compound	space group	method	effective mass of a hole (m*h) [mₑ]
NaTl5Cl6	C2/m	ML-r²SCAN+rVV10	0.68
CaBeZr2N4	Cmcm	ML-r2SCAN	0.96